Learned estimates of DFT results (not first-principles results)

[ML-r2SCAN] PbCaF4 (No. 123): r2SCAN band gap without spin-orbit coupling = 4.64 eV
[ML-r2SCAN] KLiBrO6 (P312): r2SCAN band gap without spin-orbit coupling = 0.64 eV
[ML-r2SCAN] W3InTl2O12F3 (No. 36): r2SCAN band gap without spin-orbit coupling = 2.63 eV
[ML-r2SCAN] Y2Ba3H2Se5 (No. 2): r2SCAN band gap without spin-orbit coupling = 2.42 eV